ML-r2SCAN with hybrid band edges gives an a-Sr₀.₆B₀.₄O₀.₇₃N₀.₃₁ gate dielectric on GaN (remark: a learned potential made the glass; this method failed a lab check) an electron barrier of 1.46 eV. ML-DFT-r2SCAN predicts that the BiCa–a-HfO₂ interface (remark: a learned potential made the glass) has a unrelaxed work of separation of 2.01 J/m². ML-DFT-r2SCAN predicts that orthorhombic FeNiSn(001) surface [Cmcm] has a work function of 4.53 eV. ML-DFT-r2SCAN predicts that melt-quenched amorphous Hf₂₄.₂Y₇.₃Zr₃.₁O₆₅.₅ (remark: a learned potential made the glass) has a static dielectric constant of 19.8. ML-DFT-r2SCAN predicts that amorphous SiO2/HfO2 with an oxide layer of 50% Gd and 50% In (remark: a learned potential made the glass; this method failed a lab check; the HfO2 is largely crystalline) has a threshold shift of -0.289 V. ML-DFT-r2SCAN predicts that monoclinic Ba₂CaTeO₆ [P2₁/c] has an electronic permittivity by r2SCAN of 3.64. ML-r2SCAN+rVV10 gives melt-quenched amorphous Al₁₈.₆Ti₁₁.₇Hf₆.₂O₆₃.₆ (remark: a learned potential made the glass) a Young's modulus of 147 GPa. ML-r2SCAN+rVV10 with HSE06 band edges gives Fm-3m CaF2(110) on Amm2 KNbO3(010) a valence offset (film less substrate) of -2.36 eV. ML-DFT-r2SCAN gives orthorhombic Ti₁₀Co₅Mo₆Pd₃ [Amm2] a shear modulus of 72 GPa. ML-r2SCAN+rVV10 gives the interface between Pb(001) and rhombohedral trifluoride-structured AlF₃(11−20) (remark: this method failed a lab check) a work of separation of 0.20 J/m². ML-DFT-r2SCAN predicts that Ra2CuAsO4 [P21/c] has a hole mass of 3.5 m_e. ML-r2SCAN+rVV10 with HSE06 band edges predicts that Au(110)/ML ZrS₃ (remark: this method failed a lab check) has an electron barrier of 0.11 eV. ML-r2SCAN with hybrid band edges predicts that an a-Sm₂S₃ gate dielectric on InGaAs₂ (remark: a learned potential made the glass; this method failed a lab check; 4f levels left out) has an electron barrier of 1.66 eV. ML-DFT-r2SCAN predicts that orthorhombic CdRh₂O₄ [Pnma] (temperature: 300) has a mean lattice thermal conductivity with one isotope of each element at 300 K by the Boltzmann equation in r2SCAN of 8.6 W/(m K). ML-r2SCAN+rVV10 predicts that rhombohedral Cd₃Ga₂Te₆ [R3] has a bulk modulus of 31.5 GPa. ML-DFT-r2SCAN predicts that orthorhombic Na₃Ca₂BiO₆(001) surface [Fddd] (from the bulk band edges) has an ionization energy of 4.80 eV.